Estimates from a network trained on simulations for materials that may not exist (not simulated directly):

## ordered K₂ZnSn₀.₅Ge₀.₅Te₄ in #22
ML-r²SCAN+rVV10 results
mean lattice thermal conductivity with one isotope of each element at 300 K by the Boltzmann equation in r2SCAN: 0.55 W/(m K)

## a-Si₀.₈K₀.₂O₁.₇
ML-r²SCAN with HSE06's shift results
remark: a learned potential made the glass; this method failed a lab check
predicted Tauc gap: 6.67 eV

## junction between Ba₀.₅Pb₀.₅Zr₀.₂₅Hf₀.₇₅O₃ and BiScO₃ on a (001) SrHfO₃ substrate
an ML model of a dielectric-dependent hybrid + spin-orbit coupling results
remark: this method failed a lab check
hole barrier from the first layer into the second: -0.24 eV

## Te4S2O13 in Pm, Ag on S's site, in the growth that favours it most
ML-r²SCAN with HSE06 band edges results
remark: further charges may be stable
formation energy with Fermi level in mid gap: 2.12 eV